Estimates for ideal, clean interfaces

Q: What does surrogate r2SCAN+rVV10 give for a La2BiO2 (101) [I4/mmm]/Sb2Te (0001) [P-3m1] junction?
A: The work of separation is 0.83 J/m².

Q: What does surrogate r2SCAN+rVV10 give for Cmcm CrB(010) on P-6m2 LiPd(10-10)?
A: The work of separation is 3.39 J/m².

Task: estimate the surrogate r2SCAN+rVV10 result for a Ni3S2 (10-11) [R32]/Cu3Ge (001) [Pmmn] junction.
Answer: work of separation 1.58 J/m²

Task: estimate the surrogate r2SCAN+rVV10 result for a W (110) [Im-3m]/Sc5Si3 (0001) [P63/mcm] junction.
Answer: work of separation 4.06 J/m²